Estimates for ideal, clean interfaces

formula  functional  remark  result
cubic AlAs(110) covered by tetragonal ZnGeAs2(101)  ML-r2SCAN+rVV10  -  interface separation energy 0.91 J m-2
Pnma GeSe(100) on Pnma GeS(100)  ML-r2SCAN+rVV10  -  interface separation energy 0.51 J m-2
film of Ni(111) on SiO2(111) (α-cristobalite structure)  ML-r2SCAN+rVV10  this method failed a lab check: a work of adhesion's change between two substrates  work of interfacial separation per unit area 0.97 J m-2
trigonal CaCd2Sb2(10-11) covered by tetragonal HfH2(101)  ML-r2SCAN+rVV10  this method failed a lab check: work of separation  interface separation energy 0.89 J m-2